Estimates from a network trained on simulations for materials that may not exist (not simulated directly):

Crystal & Symmetry & System & Method & Remark & Result \\
\hline
tetragonal AgCu$_2$TaS$_4$ & I-42m & Cu-on-Ag antisite defect & ML-r2SCAN+rVV10 with HSE06 band edges & further charges may be stable & transition level above valence band (+1/0) 0.05 eV \\
tetragonal Y$_3$Sb$_4$BrF$_{26}$ & P4$_2$/m & - & ML-DFT (r2SCAN) & without LO-TO splitting & highest zone-center phonon frequency 680 cm-1 \\
Ga2AlAsS3 & Cm & - & ML-DFT (r2SCAN) & without LO-TO splitting & highest zone-center phonon frequency 475 cm-1 \\
germanium-tellurium-selenium glass (3 at.% Ge, 59 at.% Te and 38 at.% Se) & - & - & ML-r2SCAN+rVV10 & a learned potential made the glass & formation energy 0.09 eV/atom \\
magnesium telluride/InAlSb (In fraction 0.25) heterostructure on Ge(110) & - & - & ML-HSE06+SOC & this method failed a lab check & electron barrier from the first layer into the second -0.15 eV \\
orthorhombic Rb$_2$Cu$_4$Ge$_3$Se$_3$S$_6$ & I2$_1$2$_1$2$_1$ & - & ML-DFT (r2SCAN) & - & predicted band gap 1.39 eV \\
a-SiO$_2$/a-HfO$_2$ (oxide layer: 75% Sn + 25% Cs) & - & - & ML-DFT (r2SCAN) & a learned potential made the glass; this method failed a lab check; the HfO2 is largely crystalline & threshold shift -0.562 V \\
rhombohedral ScAu$_3$Al$_7$ & R-3c & - & ML-DFT (r2SCAN) & - & shear modulus 67 GPa \\
GaSi & F-43m & (111) surface & ML-DFT (r2SCAN) & - & surface energy 0.71 J/m2 \\
ScGe2SbP2Se10 & R3 & - & ML-hybrid DFT (HSE06) & - & predicted band gap 1.80 eV \\
monoclinic Cs$_3$GePb$_2$Se$_9$ & Cc & - & ML-r2SCAN+rVV10 & - & mean lattice thermal conductivity with one isotope of each element at 300 K by the Boltzmann equation in r2SCAN 0.266 W/(m K) \\
cubic KZnF$_3$ & Pm-3m & F-site vacancy & ML-DD-RSH-CAM & further charges may be stable & transition level above valence band (0/-1) 8.46 eV \\
NiPtS2Cl2 & P-3m1 & - & ML-hybrid DFT (HSE06) & - & predicted band gap 2.24 eV \\
triclinic K$_3$Al$_2$Te$_4$ & P-1 & (2-10) face & ML-DFT (r2SCAN) & - & surface energy 0.20 J/m2 \\
triclinic Pd$_2$Ga$_4$Au$_3$ & P-1 & - & ML-DFT (r2SCAN) & - & plasma frequency 5.57 eV \\
LaMn2SiN & Cmcm & - & ML-DFT (r2SCAN) & - & shear modulus 74 GPa \\
Pd2BeS3 & Pnma & (101) surface, from the bulk band edges & ML-hybrid DFT (HSE06) & - & ionization energy 6.22 eV \\
cubic barium stannate (100) covered by rock-salt lithium fluoride (100), lattice match 2 & - & - & ML-r2SCAN+rVV10 with HSE06 band edges & - & valence offset (film less substrate) -2.86 eV \\
LuUO4 & C2/c & - & ML-DFT (r2SCAN) & - & mean electron effective mass 5.2 m_e \\
orthorhombic Ca$_3$GeO & Imma & Ca diffusing interstitially, ion charge: 2, path: the easiest & ML-r2SCAN on a learned potential's paths & - & migration barrier 0.20 eV \\
a-SiO$_2$/a-HfO$_2$ (oxide layer: 50% Mg + 50% Lu) & - & - & ML-DFT (r2SCAN) & a learned potential made the glass; this method failed a lab check; the HfO2 is largely crystalline & threshold shift -0.283 V \\
tetragonal Zr$_2$TaHfN$_2$ & I4/mmm & (001) face & ML-DFT (r2SCAN) & - & work function 2.53 eV \\
rhombohedral CuSn$_2$SeS$_3$ & R-3m & neutral Cu-site vacancy, Cu-rich & ML-DFT (r2SCAN) & - & formation energy 0.64 eV \\
NaNbO2 & R-3m & - & ML-DFT (r2SCAN) & - & plasma frequency 2.76 eV \\
monoclinic CsCrP$_2$Se$_2$S$_5$ & P2$_1$/c & - & ML-r2SCAN and r2SCAN+rVV10 & - & static dielectric constant 7.4 \\
tetragonal Y$_3$Zr$_9$Al$_2$Ga$_6$Ag$_4$ & P4/mmm & - & ML-DFT (r2SCAN) & - & predicted band gap 0.00 eV \\
cubic Na$_2$RbScCl$_6$ & Fm-3m & - & ML-r2SCAN+rVV10 & - & bulk modulus 23.8 GPa \\
orthorhombic CaNiAs$_2$ & Cmcm & - & ML-DFT (r2SCAN) & - & formation energy -0.76 eV/atom \\
tetragonal Th$_2$In & I4/mcm & - & ML-DFT (r2SCAN) & - & plasma frequency 3.72 eV \\
cubic MnPo & F-43m & - & ML-r2SCAN+rVV10 & - & bulk modulus 36.5 GPa \\
strontium stannate/SrZr$_{0.75}$Ti$_{0.25}$O$_3$ heterostructure on LaScO$_3$(001) & - & - & an ML model of a dielectric-dependent hybrid+SOC & this method failed a lab check & hole barrier from the first layer into the second -0.34 eV \\
HfZr2As3 & Immm & Zr and As on each other's sites, charge: 0 & ML-DFT (r2SCAN) & - & energy to exchange two nearby atoms 5.37 eV \\